Machine-learning estimates, not calculations

Compound, Space group, Case, Method, Result
germanium, -, interstitially diffusing Ru with charge 0, ML-estimated HSE06, migration enthalpy 0.82 eV
Si, Fd-3m, "Nb migration by the vacancy mechanism, diamond-cubic, on Si's site, paired with a vacancy of Si, charge +1", ML-predicted r2SCAN, rate-limiting migration barrier 2.03 eV